{"compound": "Mn3GeSe5", "space_group": "P21", "method": "ML-r2SCAN+rVV10", "estimated minimum direct band gap [eV]": 1.02}